Estimated by a model fitted to DFT

AuSn₄(110) [Ccce]/Nb(110) [Im3̄m] junction by ML-estimated r²SCAN+rVV10 → work per unit area to separate the interface into two free surfaces 2.81 J m⁻²